Estimates from a network trained on simulations for possibly hypothetical materials.

formula  space group  functional  predicted energy gap [eV]
NaCeCdSnBr9  P-1, triclinic  ML-HSE06 hybrid DFT  1.17